Surrogate-model predictions

Within ML-estimated r2SCAN+rVV10, I4/mcm Cr5B3(112) on Pmmn RuB2(001) is found to have a work of separation of 4.74 J/m².

Within ML-estimated r2SCAN+rVV10, WSi2 (110) with an Y2BiO2 (101) overlayer is found to have a work of separation of 1.4 J/m².

Within ML-estimated r2SCAN+rVV10, Im-3m Fe(110) on P63/mmc Ru(0001) is found to have a work of separation of 5.53 J/m².

LiZn (111) with a MoC (11-20) overlayer was studied in ML-estimated r2SCAN+rVV10, where its work of separation equals 2.37 J/m².

Within ML-estimated r2SCAN+rVV10, P63/mmc ScAl3C3(0001) on P42/mnm TiO2(110) is found to have a work of separation of 2.11 J/m².

Within ML-estimated r2SCAN+rVV10, Pbcn W2C(101) on Pnma PtSi(100) is found to have a work of separation of 4.22 J/m².

Pd3Sn (111) with a Pt3Ge (101) overlayer was studied in ML-estimated r2SCAN+rVV10, where its work of separation equals 3.22 J/m².

Pnma LaYO3(100) on Pm-3m KNiF3(100) was studied in ML-estimated r2SCAN+rVV10, where its work of separation equals 1.19 J/m².

Cu2HgSiS4 (010) with an YCu5 (10-10) overlayer was studied in ML-estimated r2SCAN+rVV10 (remark: this method failed a lab check: work of separation), where its work of separation equals 1.67 J/m².

the Rh (001)–Ca-terminated CaSnO3 (010) (orthorhombic perovskite type) interface was studied in ML-estimated r2SCAN+rVV10 (remark: this method failed a lab check: a work of adhesion's change between two substrates), where its work of separation equals 1.39 J/m².

Within ML-estimated r2SCAN+rVV10, RuSe2 (100) with a TiRe (100) overlayer (remark: this method failed a lab check: work of separation) is found to have a work of separation of 3.14 J/m².

Within ML-estimated r2SCAN+rVV10, R-3m Y2C(0001) on R-3c TeO3(01-12) (remark: this method failed a lab check: work of separation) is found to have a work of separation of 7.42 J/m².

Pmmn Ag3Sn(001) on Pnma TiB(101) was studied in ML-estimated r2SCAN+rVV10, where its work of separation equals 3.09 J/m².

NiSb2 (101) with a LaSb (100) overlayer was studied in ML-estimated r2SCAN+rVV10, where its work of separation equals 1.24 J/m².

AgBr (100) with a Na2HgO2 (001) overlayer was studied in ML-estimated r2SCAN+rVV10, where its work of separation equals 0.38 J/m².

Pm-3m LaSn3(111) on Fm-3m Al(100) was studied in ML-estimated r2SCAN+rVV10, where its work of separation equals 1.41 J/m².

CuAu(101) on MgF2(101) (rutile structure) was studied in ML-estimated r2SCAN+rVV10 (remark: this method failed a lab check: a work of adhesion's change between two substrates), where its work of separation equals 0.49 J/m².

CoO (100) with a ScVO4 (100) overlayer was studied in ML-estimated r2SCAN+rVV10, where its work of separation equals 0.79 J/m².

Mg2Sn (110) with a CuInSe2 (110) overlayer was studied in ML-estimated r2SCAN+rVV10, where its work of separation equals 0.82 J/m².

Within ML-estimated r2SCAN+rVV10, R3m NiS(10-11) on I4/mmm WSi2(001) is found to have a work of separation of 2.17 J/m².

Within ML-estimated r2SCAN+rVV10, Bi2Te3 (0001) with a LuMg (111) overlayer (remark: this method failed a lab check: work of separation) is found to have a work of separation of 2.48 J/m².

LiF (100) with a Co2MnSi (111) overlayer was studied in ML-estimated r2SCAN+rVV10 (remark: this method failed a lab check: work of separation), where its work of separation equals 0.45 J/m².

Within ML-estimated r2SCAN+rVV10, SrSi6N8 (100) with a WP2 (010) overlayer (remark: this method failed a lab check: work of separation) is found to have a work of separation of 2.02 J/m².

Within ML-estimated r2SCAN+rVV10, P63/mmc C(0001) on Pm-3m VTc(110) is found to have a work of separation of 0.95 J/m².